Approximate values from a learned model for known or invented materials (not simulated directly)

Within ML-r2SCAN, orthorhombic GaTaO₄ (Cmmm) is found to have an electronic dielectric constant of 4.7.

orthorhombic Rb₂CuF₅ (Pnma) was studied in ML-r2SCAN, where its optical dielectric constant calculated with r2SCAN equals 2.6.

tetragonal Ag₂AlBSe₄ (I4̄) was studied in ML-r2SCAN, where its electronic dielectric constant equals 7.1.

tetragonal ordered Cd₀.₂Zn₀.₈Te (I4̄m2) was studied in ML-HSE06, where its electronic dielectric constant equals 7.4.

Within ML-HSE06, on the structure from r²SCAN+U, KGdW2O8 (C2/c) is found to have an electronic dielectric constant of 3.9.

Within ML-HSE06, orthorhombic MgTiSb₂O₈ (Cmmm) is found to have an electronic dielectric constant of 4.2.

tetragonal LuBiO₄ (I4₁/a) was studied in ML-HSE06, where its electronic dielectric constant equals 5.1.

Within ML-r2SCAN, tetragonal CsRbMgGeS₄ (I4̄) is found to have an optical dielectric constant calculated with r2SCAN of 3.7.

hexagonal CsBa₂Co₂F₁₁ (P6₃mc) was studied in ML-HSE06, where its electronic dielectric constant equals 2.4.

tetragonal CuSiS₂ (I4̄2d) was studied in ML-B3LYP, where its electronic dielectric constant equals 6.6.

trigonal K₂PtAs₂Se₆ (P3̄) was studied in ML-HSE06, where its electronic dielectric constant equals 7.6.

orthorhombic ordered K₀.₇₅Na₀.₂₅Pb (Cmcm) was studied in ML-r2SCAN, where its electronic dielectric constant equals 14.

cubic Mg₂AuP (Fm3̄m) was studied in ML-HSE06, where its electronic dielectric constant equals 27.

Within ML-r2SCAN, hexagonal ordered Zn₁.₅Cd₀.₅AgBiS₄ (P6₃) is found to have an optical dielectric constant calculated with r2SCAN of 7.2.

Within ML-r2SCAN, trigonal ZnSnSeO₆ (P321) is found to have an electronic dielectric constant of 4.3.

monoclinic BaSiPbO₅ (P2₁) was studied in ML-r2SCAN, where its electronic dielectric constant equals 3.8.